compound	symmetry	theory	result
ZnFe$_{2}$O$_{4}$(100) covered by AlP(110)	-	ML-r2SCAN+rVV10	interface dipole Δ -0.54 eV
KNiF$_{3}$(100)/Bi$_{2}$O$_{2}$Se(112), coincidence cell 4	-	ML-r2SCAN+rVV10 with HSE06 band edges	conduction band offset E$_{c}$(KNiF$_{3}$) − E$_{c}$(Bi$_{2}$O$_{2}$Se) 3.08 eV
W$_{2}$Lu$_{2}$C	P$\bar{3}$m1	ML-r2SCAN	calculated density 13.3 g/cm³
CoS	P6$_{3}$/mmc	ML-r2SCAN	average phonon frequency 219 1/cm
CsRuSe$_{2}$	C2/c	ML-r2SCAN+rVV10	mean atomic volume 31.2 Å3/atom
Sb$_{6}$O$_{13}$	Imm2	ML-r2SCAN + SOC	band gap E$_{g}$ including spin-orbit coupling (r2SCAN) 2.53 eV
Pd$_{7}$Al$_{3}$	C2/m	ML-r2SCAN	stiffness coefficient c$_{66}$ 79.2 GPa
Ti$_{14}$In$_{3}$Fe$_{2}$Ir$_{8}$Pd$_{21}$	C2/m	ML-r2SCAN	small-sphere absorption in water over the 400–700 nm range 10.1 μm²/μm³